Neural-network predictions for materials that may not exist (not first-principles results)

[ML-r2SCAN] LaLu2V2N4 (P42/m): estimated energy gap = 0.00 eV